Wherever a method is named below, the value is a machine-learned estimate of what it would give, not a calculation or measurement. Some random noise has been added.

In the case of an interstitial Mo atom at the junction of Ta2Si and SiGe(001) (remark: an idealized interface), the interface segregation energy (referenced to the dopant inside the semiconductor, negative if the best interface site attracts it) from ML-r2SCAN is -2.55 eV.
With exchange and correlation described by ML-r2SCAN, the dopant segregation energy (positive if the dopant prefers the semiconductor interior to every interface site) for an interstitial Pt atom at the interface that Si(001) forms with YPb2 (remark: an idealized interface) is about -2.2 eV.
Q: What is the ML-r2SCAN solute segregation energy (energy with the dopant at its preferred interface site less that with it in the semiconductor) for a single S interstitial at the Ge(001) face beneath a layer of TiB2 (AlB2 type) (remark: an idealized interface)? A: -2.44 eV.
Based on ML-r2SCAN, the solute segregation energy (energy with the dopant at its preferred interface site less that with it in the semiconductor) for a single Fe interstitial at the Pt/Ge(001) interface (remark: an idealized interface) is estimated at -1.6 eV.
Q: What is the ML-r2SCAN dopant segregation energy for an interface between NiGe and Si(111) containing an interstitial N atom (remark: an idealized interface)? A: about -1.71 eV.
The ML-r2SCAN value of the interface segregation energy (lowest-energy interface site minus semiconductor bulk site) for a single P atom replacing Si at the interface of SiGe(001) with an overlayer of amorphous Hf0.7Al0.3O1.59N0.18 (remark: an idealized interface; a learned potential made the glass) is -0.5 eV.
With exchange and correlation described by ML-r2SCAN, the segregation energy per atom (most stable interface position minus a position inside the semiconductor) for an extra Li atom between lattice sites at the interface between Yb and Si(110) (remark: an idealized interface) is about -0.7 eV.
Note on the TiAl (L10)/Si(001) interface with a single N interstitial (remark: an idealized interface): interface segregation energy (referenced to the dopant inside the semiconductor, negative if the best interface site attracts it) with ML-r2SCAN is about -1.9 eV.
For reference, the ML-r2SCAN interface segregation energy (referenced to the dopant inside the semiconductor, negative if the best interface site attracts it) for the Ta interstitial at the Si(001) face beneath a layer of Bi (arsenic type) (remark: an idealized interface) is about -0.5 eV.
Question: For Ga substituting for Ge sitting between the V3Pd (relaxed from COD 1523039) film and the Ge(110) surface (remark: an idealized interface), what is the segregation energy (dopant energy at the best interface site minus that inside the semiconductor) in ML-r2SCAN? Answer: about 0.06 eV.
Question: For the vanadium interstitial at the buried interface of Ti2Pd (relaxed from COD 1522585)-covered Ge(111) (remark: an idealized interface), what is the bulk-to-interface segregation energy in ML-r2SCAN? Answer: about -2.9 eV.
Entry for Se at a site normally held by Si at an interface site in the YGa/Si(111) stack (remark: an idealized interface): ML-r2SCAN interface segregation energy (referenced to the dopant inside the semiconductor, negative if the best interface site attracts it) = -4.4 eV.
